- a-HfSiO4 with a crystalline MoTiN2 metal gate: ML-DFT-r2SCAN (remark: a learned potential made the glass) unrelaxed work of adhesion 1.12 J/m²